* Rb₆Cu₂I₃Br₂Cl₃ in Cm: ML-HSE06 estimated band gap 3.55 eV
* Cs3InCr2Cl9 in P-3m1: ML-HSE06 estimated band gap 0.00 eV
* Mn₅NbO₆ in C2/m: ML-HSE06 estimated band gap 1.38 eV
* Si₃TeS₆O₂₆ in Cm: ML-HSE06 estimated band gap 3.97 eV
* SrS₂ (strontium disulfide) in C2/c: ML-HSEsol estimated band gap 2.60 eV
* V₂P₅ in Pnma: ML-HSE06 estimated band gap 0.00 eV
* RhAuO3 in C2/m: ML-HSE06 estimated band gap 1.14 eV
* Y₄Ni₂Sn₃PbSe₁₆ in C2/m: ML-HSE06 estimated band gap 0.69 eV
* Tl₂PbF₆ in P4₂/mnm: ML-HSE06 estimated band gap 4.34 eV
* Cs₃LaNb₂Se₈ in P-3m1: ML-HSE06 estimated band gap 2.60 eV
* Sr5Bi2OS in P4/mmm: ML-HSE06 estimated band gap 1.29 eV
* Al3C2N in R-3m: ML-HSE06 estimated band gap 1.16 eV
* Rb₂BaV₂O₇ in P2₁/c: ML-HSE06 estimated band gap 5.26 eV
* SnZn₂Te₃ in Cc: ML-HSE06 estimated band gap 1.26 eV
* Pb₂ZrO₅ in P2₁2₁2₁: ML-HSE06 estimated band gap 2.33 eV
* Na(O₂)₂ in Cmce: ML-HSE06 estimated band gap 1.39 eV